Estimates for ideal, clean interfaces

## Fe3Al (111) (Fm-3m) on an YbSi2 (11-21) (P6/mmm) substrate
estimated r2SCAN+rVV10 results
work of separation W_sep: 3.31 J/m2

## P63/mcm Hf5Al3N(10-10) on P21/c Pb2O3(100)
estimated r2SCAN+rVV10 results
remark: this method failed a lab check: work of separation
work of separation W_sep: 3.34 J/m2

## CrB (010) (Cmcm) on a ZnSb (010) (Pbca) substrate
estimated r2SCAN+rVV10 results
remark: this method failed a lab check: work of separation
work of separation W_sep: 2.54 J/m2

## Pm-3n Nb3Sn(100) on Pm-3m PdCu3(100)
estimated r2SCAN+rVV10 results
work of separation W_sep: 3.64 J/m2

## Pm-3m LuMg(100) on P4/mmm CuAu(001)
estimated r2SCAN+rVV10 results
work of separation W_sep: 3.77 J/m2

## Nb3B2 (110) (P4/mbm) on a Se (10-10) (P3121) substrate
estimated r2SCAN+rVV10 results
remark: this method failed a lab check: work of separation
work of separation W_sep: 3.9 J/m2

## NbRu (110) (P4/mmm) on a SrMg2As2 (10-11) (P-3m1) substrate
estimated r2SCAN+rVV10 results
remark: this method failed a lab check: work of separation
work of separation W_sep: 1.66 J/m2

## Pm-3m TmAu(111) on R-3m B13C2(0001)
estimated r2SCAN+rVV10 results
work of separation W_sep: 3.27 J/m2

## NiTe2 (0001) (P-3m1) on a ThOS (001) (P4/nmm) substrate
estimated r2SCAN+rVV10 results
remark: this method failed a lab check: work of separation
work of separation W_sep: 0.35 J/m2

## P63/mmc Nb2AlC(0001) on Fm-3m SrSe(100)
estimated r2SCAN+rVV10 results
remark: this method failed a lab check: work of separation
work of separation W_sep: 1.37 J/m2

## Ho (10-10) (P63/mmc) on a Na3AgO2 (001) (Ibam) substrate
estimated r2SCAN+rVV10 results
remark: this method failed a lab check: work of separation
work of separation W_sep: 2.29 J/m2

## LaNi2 (110) (Fd-3m) on a Pt2B (0001) (P63/mmc) substrate
estimated r2SCAN+rVV10 results
work of separation W_sep: 3.82 J/m2

## NdPt2 (100) (Fd-3m) on a TbHg (100) (Pm-3m) substrate
estimated r2SCAN+rVV10 results
work of separation W_sep: 3.75 J/m2

## I4/mcm Hf2Ge(112) on Pmn21 WTe2(001)
estimated r2SCAN+rVV10 results
work of separation W_sep: 1.2 J/m2

## BaZnF4 (010) (Cmc21) on a PrOCl (001) (P4/nmm) substrate
estimated r2SCAN+rVV10 results
work of separation W_sep: 0.36 J/m2

## SrHg (100) (Pm-3m) on a LaSb (100) (Fm-3m) substrate
estimated r2SCAN+rVV10 results
work of separation W_sep: 0.98 J/m2